Values estimated by a neural network for possibly hypothetical materials.

| Crystal | Space group | System | Theory | Result |
|---|---|---|---|---|
| Ba₄CaFeTe₂O₁₂ | C2/m, No. 12 | - | ML-r2SCAN+U | net moment 0.001 μB per atom |
| Y₈Bi₃Au₂O₁₂F₁₅ | P2₁/c, No. 14 | - | ML-r2SCAN+SOC | conduction spin splitting 0.0 meV |
| Zr₆VPt | I4/mmm, No. 139 | - | ML-r²SCAN | states at Fermi level with spin-orbit coupling 0.95 per eV per atom |
| magnesium tetraborate | Pmn2₁, No. 31 | neutral missing O atom (v_O), μ_O at the O-rich limit | ML-r²SCAN | change of net moment -0.02 μB |
| Hf₂Ni₃Zn | P4mm, No. 99 | - | ML-r²SCAN | formation energy with spin-orbit coupling -0.40 eV/atom |
| Sr₃Ba₂Zr₄ | P3̄m1, No. 164 | - | ML-r²SCAN | resistivity times mean free path along best axis 33.3 ×10⁻¹⁶ Ω m² |
| Y₂Ti₂SbAs | I4mm, No. 107 | - | ML-r²SCAN | reflectance (633 nm) 43.8 % |
| NaGeP | P6₃mc, No. 186 | - | ML-r2SCAN+rVV10 and r2SCAN | hole polaron binding 19.0 meV |